Surrogate-model predictions

{"formula": "Pm-3n V3Sb(110) on Fm-3m BaO(100)", "xc": "ML-predicted r²SCAN+rVV10", "remark": "this method failed a lab check: work of separation", "work of separation [J/m²]": 1.93}
{"formula": "I-42d CuAlSe2(110) on P31c Si3N4(10-10)", "xc": "ML-predicted r²SCAN+rVV10", "work of separation [J/m²]": 1.84}
{"formula": "ScAl₃(110) [Pm3̄m] on Ta(110) [Im3̄m]", "xc": "ML-predicted r²SCAN+rVV10", "work of separation [J/m²]": 3.53}
{"formula": "MgF₂(110) [P4₂/mnm] on CaBr₂(010) [Pnnm]", "xc": "ML-predicted r²SCAN+rVV10", "work of separation [J/m²]": 0.85}